Estimated by a model fitted to DFT

crystal & method & remark & ideal work of separation [J/m^2] \\
\hline
Ta$_5$B$_6$ (010) on top of platinum dioxide (010) & ML-estimated r2SCAN+rVV10 & this method failed a lab check: work of separation & 4.2 \\
YIr$_2$ (111) on top of Ba$_3$Nb$_2$O$_8$ (0001) & ML-estimated r2SCAN+rVV10 & this method failed a lab check: work of separation & 1.2 \\
sodium (100) on top of titanium carbide (100) & ML-estimated r2SCAN+rVV10 & - & 0.9 \\
Fm-3m Pt(100) on Fm-3m CsF(110) & ML-estimated r2SCAN+rVV10 & this method failed a lab check: work of separation & 0.6 \\